Output of a DFT surrogate for possibly hypothetical materials (not first-principles results).

When Mg3N2 (P42/nmc) is calculated with ML-r²SCAN shifted to the HSE06 gap, the refractive index at 589 nm (across c) is 2.30. We ran ML-r²SCAN+rVV10 on monoclinic Y6Bi3ScS2 (No. 12) and found that its permittivity at 633 nm (ε1) is 5.2. We ran ML-r2SCAN on rhombohedral YBi3O6 (No. 148) and found that its r2SCAN gap without the coupling is 2.86 eV. When C8H12N2O3 (P-1) is calculated with ML-r²SCAN+rVV10, the estimated least direct gap slope with log volume is 0.98 eV.